formula  theory  remark  work of separation [J/m²]
HfH<sub>2</sub>(101) on top of CuScO<sub>2</sub>(10-10)  ML-r²SCAN+rVV10  this method failed a lab check  1.50
BaMgF<sub>4</sub>(010) on top of MgF<sub>2</sub>(101), lattice match 2  ML-r²SCAN+rVV10  this method failed a lab check  0.69